Ac4Ge3O12 [P2, no. 3]
functional: ML-r²SCAN
birefringence: 0.02

RuIr5Ga6 [Immm, no. 71]
functional: ML-r²SCAN
resistivity times mean free path: 20 ×10⁻¹⁶ Ω m²

U2ScN [P63/mmc, no. 194]
functional: ML-r²SCAN
volume: 18 Å³/atom

Zn3Zr2HfN6 [P31m, no. 157]
functional: ML-r2SCANh, of the electrons alone, at long wavelengths
birefringence: 0.29

amorphous Sn42In40Si18 oxide
functional: ML-r2SCAN with HSE06's shift
remark: a learned potential made the glass; this method failed a lab check
refractive index at 633 nm: 1.97

Sr6Fe5Cu3Ni3N4 [P1, no. 1]
functional: ML-r²SCAN
density: 5.4 g/cm³

Cd3BeSe4 [P-43m, no. 215], point defect H(i), optimal growth conditions for forming the defect
functional: ML-r2SCAN+rVV10 with HSE06 band edges
remark: further charges may be stable
formation energy with Fermi level at valence band top (charge -1): 3.5 eV

PbCuTe2O7 [Ama2, no. 40]
functional: ML-r2SCAN and HSE06
birefringence: 0.14

Ag4Au3Mg2 [C2/m, no. 12]
functional: ML-r²SCAN
transverse sound speed: 1.6 km/s

ScCu2 [Fd-3m, no. 227]
functional: ML-r²SCAN
reflectance (650 nm): 63 %

Al29Co26Ru7 [Cmc21, no. 36]
functional: ML-r²SCAN
interband ε2 (3 eV): 12

Hf3Nb8Zn20B8F [P4/mmm, no. 123]
functional: ML-r²SCAN
interband ε2 (2 eV): 23